Within ML-r²SCAN+rVV10 with HSE06 band edges, a film of HoAuSn(110) (F-43m) on SrGeTeO6(11-20) (P312), lattice match 2 (remark: 4f levels left out) is found to have a valence offset (film less substrate) of 4.21 eV.
a film of As2Te3(100) (C2/m) on SrF2(110) (Fm-3m) was studied in ML-r²SCAN+rVV10 with HSE06 band edges, where its valence offset (film less substrate) equals 4.05 eV.